Machine-learning estimates, not calculations

surrogate r2SCAN+rVV10 run on film of zirconium disilicide (010) (Cmcm) on Zr5Te4(100) (I4/m) finished: work of separation = 1.18 J/m²
surrogate r2SCAN+rVV10 run on CuAu(101)/Pd-ended PdCoO2(0001) (remark: this method has passed no lab check, and failed one on pairs that react) finished: work of separation = 3.7 J/m²
surrogate r2SCAN+rVV10 run on film of yttrium tetraboride (100) (P4/mbm) on yttrium orthovanadate (100) (I41/amd) (remark: this method failed a lab check: work of separation) finished: work of separation = 1.59 J/m²
surrogate r2SCAN+rVV10 run on Fdd2 Y3Ge5(011) on P63mc InN(10-10) (remark: this method failed a lab check: work of separation) finished: work of separation = 1.98 J/m²
surrogate r2SCAN+rVV10 run on Co(0001) on TaN(11−20) (ε-TaN structure) (remark: this method has passed no lab check, and failed one on pairs that react) finished: work of separation = 2.85 J/m²
surrogate r2SCAN+rVV10 run on Cmcm ScGe(111) on P-6m2 LiPd(10-11) finished: work of separation = 2.14 J/m²
surrogate r2SCAN+rVV10 run on film of strontium telluride (100) (Fm-3m) on gallium selenide (0001) (P-6m2) finished: work of separation = 0.26 J/m²
surrogate r2SCAN+rVV10 run on iridium(001)/hafnium silicate (100) (remark: this method failed a lab check: a work of adhesion's change between two substrates) finished: work of separation = 1.12 J/m²
surrogate r2SCAN+rVV10 run on Pm-3m Cu3Au(111) on R-3 MnTiO3(0001) (remark: this method failed a lab check: work of separation) finished: work of separation = 1.15 J/m²
surrogate r2SCAN+rVV10 run on film of iridium oxide (110) (P42/mnm) on zirconium disulfide (0001) (P-3m1) (remark: this method failed a lab check: work of separation) finished: work of separation = 0.43 J/m²
surrogate r2SCAN+rVV10 run on Pnma PdGe(101) on R-3m RbTmO2(10-11) (remark: this method failed a lab check: work of separation) finished: work of separation = 0.63 J/m²
surrogate r2SCAN+rVV10 run on film of scandium monosilicide (001) (Cmcm) on Ir3Si(110) (I4/mcm) finished: work of separation = 4.97 J/m²
surrogate r2SCAN+rVV10 run on film of yttrium sesquicarbide (110) (I-43d) on iron(110) (Im-3m) finished: work of separation = 2.34 J/m²
surrogate r2SCAN+rVV10 run on film of palladium(111) (Fm-3m) on lithium oxide (111) (Fm-3m) (remark: this method failed a lab check: work of separation) finished: work of separation = 0.83 J/m²
surrogate r2SCAN+rVV10 run on zirconium(0001)/dinickel silicide (210) (remark: this method has passed no lab check, and failed one on pairs that react) finished: work of separation = 4.24 J/m²
surrogate r2SCAN+rVV10 run on Cmcm YGe(001) on Pm-3m YAg(111) finished: work of separation = 1.84 J/m²
surrogate r2SCAN+rVV10 run on film of Zr5Al3C(10-11) (P63/mcm) on SrAs(10-10) (P-62m) (remark: this method failed a lab check: work of separation) finished: work of separation = 2.1 J/m²
surrogate r2SCAN+rVV10 run on film of VRh3(100) (Pm-3m) on iridium(110) (Fm-3m) finished: work of separation = 6.26 J/m²
surrogate r2SCAN+rVV10 run on film of titanium aluminum carbide 312 (0001) (P63/mmc) on dihafnium silicide (211) (I4/mcm) finished: work of separation = 4.02 J/m²
surrogate r2SCAN+rVV10 run on Pm-3m YbIn(111) on Fm-3m Co2MnSi(111) finished: work of separation = 3.14 J/m²
surrogate r2SCAN+rVV10 run on film of zirconium dodecaboride (110) (Fm-3m) on Cu2SiS3(010) (Cc) (remark: this method failed a lab check: work of separation) finished: work of separation = 2.33 J/m²
surrogate r2SCAN+rVV10 run on film of VRh3(111) (Pm-3m) on Cu3Al(100) (Pmmn) finished: work of separation = 4.46 J/m²
surrogate r2SCAN+rVV10 run on P4/mmm TiAlN2(001) [rock salt (100)] on Pm-3m KMgF3(110) (remark: this method failed a lab check: work of separation) finished: work of separation = 1.08 J/m²
surrogate r2SCAN+rVV10 run on film of silver gallium sulfide (110) (I-42d) on CaNb2O4(010) (Pbcm) finished: work of separation = 1.14 J/m²
surrogate r2SCAN+rVV10 run on Pnnm PtGe2(110) on Pm-3m BaNbO3(100) finished: work of separation = 1.28 J/m²
surrogate r2SCAN+rVV10 run on film of Nb3Se4(10-10) (P63/m) on niobium digermanide (10-10) (P6222) finished: work of separation = 2.14 J/m²
surrogate r2SCAN+rVV10 run on film of platinum monogermanide (001) (Pnma) on scandium diboride (0001) (P6/mmm) finished: work of separation = 3.39 J/m²
surrogate r2SCAN+rVV10 run on film of LaCd(111) (Pm-3m) on NbIr(100) (P4/mmm) finished: work of separation = 3.53 J/m²
surrogate r2SCAN+rVV10 run on film of copper disulfide (100) (Pa-3) on strontium zirconate (101) (Pnma) (remark: this method failed a lab check: work of separation) finished: work of separation = 0.71 J/m²
surrogate r2SCAN+rVV10 run on film of Sc3InN(111) (Pm-3m) on zirconium dodecaboride (111) (Fm-3m) finished: work of separation = 5.88 J/m²
surrogate r2SCAN+rVV10 run on film of Co2MnSi(110) (Fm-3m) on tungsten(111) (Im-3m) finished: work of separation = 4.44 J/m²
surrogate r2SCAN+rVV10 run on P63/mmc Zr2InN(0001) on R-3c Ti2O3(0001) finished: work of separation = 2.14 J/m²